# Values estimated by a neural network for materials that may not exist

Y4ScAl2 in R-3m, no. 166 was studied in ML-DFT-r2SCAN, where its B_0 equals 54 GPa.